Machine-learning estimates, not calculations

1. monoclinic ZrO2 (P21/c), Fe on Zr's site next to interstitial Na: surrogate HSE06 energy gain upon Fe_Zr(-1) + Na_i(+1) → Fe_Zr–Na_i(0) 0.64 eV
2. wurtzite GaN, Se_N-F_i pair: surrogate HSE06 neutral binding energy 3.19 eV
3. CuAu-I ordered InGaAs2 (P-4m2), Al_In-Li_i complex, an ordered alloy: surrogate HSE06 pair binding energy at total charge +1 -0.11 eV
4. monoclinic HfO2, nearest-neighbour pair of Be occupying one Hf site and substitutional Sn on the Hf site: ML-predicted HSE06 complex binding energy for total charge 0 0.37 eV
5. monoclinic Ga2O3, Ti on the Ga site next to a Li interstitial: ML-predicted HSE06 pair binding energy (Ti_Ga(0) + Li_i(+1) → Ti_Ga–Li_i(+1)) 0.03 eV
6. beta-Si3N4, first-neighbour pair formed by S on the N sublattice and Cr at an interstitial site: ML-predicted HSE06 binding energy (positive if they attract) (S_N(-1) + Cr_i(0) → S_N–Cr_i(-1)) 1.49 eV
7. zinc-blende InP (F-43m), complex of sodium at an indium site and a zinc atom occupying an indium site: ML-HSE06 binding energy of the complex formed via Na_In(0) + Zn_In(-1) + h⁺ → Na_In–Zn_In(0) 0.51 eV
8. silicon, Pd occupying one Si site adjacent to the Al_Si substitutional defect: surrogate HSE06 binding energy (positive if they attract) (Fermi level at mid-gap) 0.7 eV
9. zinc-blende GaAs, substitutional Be on the Ga sublattice next to Cl in place of one As atom: ML-HSE06 binding energy (attraction positive) for Be_Ga(-1) + Cl_As(0) → Be_Ga–Cl_As(-1) 0.49 eV
10. cubic indium sesquioxide, defect pair of F in an interstitial position and vanadium in an interstitial position: estimated HSE binding energy (F_i⁻¹ + vanadium_i⁺² -> (F_i–vanadium_i)⁺¹, positive if bound) 1.03 eV
11. θ-Al2O3, single H interstitial and a single Ta atom replacing Al side by side: ML-predicted HSE06 binding energy (positive if they attract) (Ta_Al(0) + H_i(-1) → Ta_Al–H_i(-1)) 0.85 eV
12. quartz (SiO2) (P3221), F atom at an interstitial site beside an I_O substitution: surrogate HSE06 equilibrium binding energy at mid-gap 2.11 eV
13. HfZrO4 (Pc), nearest-neighbor pair of yttrium at a hafnium site and sulfur at an oxygen site, an ordered alloy: surrogate HSE06 binding energy of the pair in charge state -1 0.07 eV
14. zinc-blende ZnS, nearest-neighbour pair of the La-on-Zn substitution and the Ga_Zn substitutional defect: ML-HSE06 complex binding energy with E_F at the valence band's top -0.24 eV
15. cubic BN, interstitial F with an interstitial Co atom as its nearest neighbour: ML-estimated HSE06 binding energy (Fermi level at the valence band's top) -0.01 eV
16. zinc-blende GaP, Fe_i interstitial beside B on the Ga site: ML-predicted HSE06 binding energy when E_F lies at the conduction band's bottom 0.19 eV
17. wurtzite ZnO (P63mc), substitutional gallium on the zinc sublattice next to interstitial chromium: ML-HSE06 charge-conserving binding energy for Ga_Zn(+1) + Cr_i(+2) → Ga_Zn–Cr_i(+3) -1.06 eV
18. cubic Sc2O3 (Ia-3), aluminum atom occupying a scandium site paired with sulfur substituting for oxygen: ML-estimated HSE06 E_B (neutral) 0.96 eV
19. germanium, In on Ge's site next to Pd on Ge's site: surrogate HSE06 charge-conserving binding energy for In_Ge(-1) + Pd_Ge(+1) → In_Ge–Pd_Ge(0) 0.7 eV
20. InGaZnO4 (P2/m), nearest-neighbor pair of Li substituting for Ga and Br substituting for O, an ordered alloy: ML-estimated HSE06 stabilization energy of the pair in Br_O(+1) + Li_Ga(-1) → Br_O–Li_Ga(0) 1.72 eV
21. cuprite Cu2O, N substituting for O and C substituting for Cu on neighbouring sites: ML-HSE06 defect-pair binding energy for C_Cu(+1) + N_O(0) → C_Cu–N_O(+1) 1.27 eV
22. rock-salt MgO, Zr in place of one Mg atom paired with an extra, interstitial H atom: ML-predicted HSE06 binding energy for Zr_Mg(+2) + H_i(-1) → Zr_Mg–H_i(+1) 2.17 eV
23. wurtzite AlN (P63mc), P_Al-Zn_Al complex: estimated HSE06 binding energy (positive if they attract) (P_Al(+2) + Zn_Al(-1) → P_Al–Zn_Al(+1)) 1.22 eV
24. zinc-blende BAs, C substituting for As paired with In at a B site: surrogate HSE06 binding energy with the Fermi level at the conduction band's bottom 0.67 eV
25. hexagonal GeO2, complex of Cu at a Ge site and Ti replacing a Ge atom: estimated HSE06 binding energy of the complex formed via Cu_Ge(-1) + Ti_Ge(0) → Cu_Ge–Ti_Ge(-1) 0.46 eV
26. HfSiO4 (I41/amd), Na_Si-Zr_Si complex: ML-predicted HSE06 binding energy of the complex formed via Na_Si(-3) + Zr_Si(0) → Na_Si–Zr_Si(-3) 0.13 eV
27. wurtzite BeO, Mo on the Be site next to an extra, interstitial Co atom: ML-predicted HSE06 complex binding energy for total charge -3 1.56 eV
28. C-type Y2O3, carbon replacing an oxygen atom next to substitutional indium on the yttrium sublattice: ML-HSE06 binding energy (positive if they attract) (C_O(+4) + In_Y(0) → C_O–In_Y(+4)) 1.12 eV
29. rutile SnO2, C on Sn's site next to Si on Sn's site: ML-HSE06 binding energy with the Fermi level at the conduction band's bottom 0.66 eV
30. 4H-SiC (P63mc), Ru_Si-Zr_C pair: ML-estimated HSE06 E_B (neutral) 1.38 eV
31. rutile TiO2, magnesium substituting for titanium beside a B_Ti substitution: ML-estimated HSE06 binding energy of the complex formed via B_Ti(0) + Mg_Ti(0) → B_Ti–Mg_Ti(0) 0.9 eV
32. Si2N2O (Cmc21), Fe on the Si sublattice immediately neighbouring the F_N substitutional defect: ML-HSE06 fixed-charge binding energy for F_N(0) + Fe_Si(-2) → F_N–Fe_Si(-2) 1.32 eV